Surrogate-model predictions

ML-predicted HSE06 predicts that the As–Cu complex (As_Si–Cu_i) in diamond cubic Si (#227) (remark: shallow levels aren't counted) has a transition level above valence band (+1/0) of 0.76 eV. estimated HSE06 predicts that the Ni–O complex (Ni_i–O_i) in zinc-blende ZnS (#216) (remark: shallow levels aren't counted) has a transition level above valence band (-1/-2) of 2.37 eV. ML-HSE06 predicts that the Lu–P complex (Lu_In–P_Ga) in ZnGaInO4 (#10) (alloy with ordered site occupancy) has a binding energy (positive if they attract) (Fermi level at the conduction band's bottom) of 0.16 eV. ML-estimated HSE06 predicts that the C–P complex (C_In–P_i) in zinc-blende InP (#216) has a binding energy (positive if they attract) (C_In(+1) + P_i(0) → C_In–P_i(+1)) of 1.72 eV. ML-predicted r²SCAN gives B migration by the vacancy mechanism in ZrN (Fm-3m) (rock-salt, on N's site, paired with a vacancy of N) a migration barrier of 3.62 eV. estimated r²SCAN gives Au_i diffusion in HfO2 (#29) (polar orthorhombic, charge state +1) a migration barrier of 1.28 eV. ML-predicted r²SCAN gives Ag_i diffusion in HfSiO4 (#141) (zircon-type, charge state +2) a migration barrier of 0.25 eV. ML-estimated HSE06 predicts that Ag on B's site next to interstitial B in cubic BAs (F-43m) has a binding energy (positive if they attract) (Fermi level at mid-gap) of 1.61 eV. ML-HSE06 gives the Hf–Sn complex (Hf_Al–Sn_Al) in wurtzite AlN (#186) (remark: shallow levels aren't counted) a transition level above valence band (-1/-2) of 5.39 eV. ML-predicted HSE06 predicts that C-vacancy-assisted migration of C-site Si in C (#227) (diamond-cubic, charge state 0) has a migration barrier of 8.29 eV. ML-HSE06 gives B on Si's site next to Zn on Si's site in α-quartz SiO2 (P3221) (remark: shallow levels aren't counted) a transition level above valence band (+1/0) of 0.23 eV. estimated HSE06 gives the Re–Y complex (Re_Zn–Y_Zn) in zinc-blende ZnSe a binding energy (positive if they attract) (Re_Zn(0) + Y_Zn(+1) → Re_Zn–Y_Zn(+1)) of 0.17 eV.